Surrogate-model predictions

When a complex of germanium replacing boron and a nitrogen antisite on the boron site in h-BN [P6₃/mmc] is calculated with surrogate HSE06 hybrid DFT, the binding energy (positive if they attract) (between neutral defects) is 0.99 eV.
We ran ML-HSE06 hybrid DFT on C on O's site next to Na on Mg's site in MgO [Fm-3m] and found that its binding energy (positive if they attract) (between neutral defects) is 2.76 eV.
We ran ML-estimated HSE06 hybrid DFT on a complex of chromium on a lattice site and zinc on a lattice site in diamond-cubic Ge and found that its binding energy (positive if they attract) (Cr_Ge(0) + Zn_Ge(-2) + h⁺ → Cr_Ge–Zn_Ge(-1)) is 0.35 eV.
When La on Ga's site next to Se on N's site in wurtzite GaN [P63mc] is calculated with ML-HSE06 hybrid DFT, the binding energy (positive if they attract) (Fermi level at the conduction band's bottom) is -0.12 eV.